Q: What does ML-r²SCAN give for La₂Nb₆Fe₄IrPt (Pmm2)?
A: The unsigned degree of spin polarisation at EF is 0.4 %.

Task: estimate the ML-r2SCANh, of the electrons alone, at long wavelengths result for GaAl₂Sb₃ (Cc).
Answer: index of refraction 3.30

Q: What does ML-LDA give for La₃RuPd₂In₃ (P-62m)?
A: The net magnetic moment μ is 0.000 μB/atom.

Task: estimate the ML-r2SCAN with HSE06's shift result for amorphous La66Nb19W15 oxide (remark: a learned potential made the glass; this method failed a lab check).
Answer: optical constant n at 633 nm 2.066